Estimates, from a fitted model

Table. ML-estimated elastic constant C11 [GPa].
TlSbO4, 230
Fe$_{5}$Sn$_{3}$, 170
La$_{2}$Te, 80
ErNbO4, 270
SrH$_{2}$O$_{2}$, 90
Nb$_{0.53}$Mo$_{0.47}$, 370
Be4Ge2Cl2O15, 110
Fe$_{0.8}$Mn$_{0.2}$CoNi, 210
Mo$_{3}$In$_{7}$, 160
Cs2AlIBr4, 17
YbNi1.6Rh0.4Sn, 170
Zn$_{2}$C, 290
Al$_{0.68}$Pt$_{3.32}$, 330
TlCr0.37Mn1.63O4, 140
CuBrF, 55
CsTiH$_{3}$, 45
NbSe, 230
Fe$_{3}$Bi$_{6}$Ag, 80
Mo$_{0.35}$Ru$_{0.65}$ [Im$\bar{3}$m], 440
Al$_{0.1}$Cd$_{0.9}$, 80
Pb$_{0.72}$Si$_{0.28}$, 58
RbAg$_{5}$Te$_{2.92}$S$_{0.08}$, 50
Al$_{1.81}$Co$_{0.19}$, 160
F$_{2}$, 6.3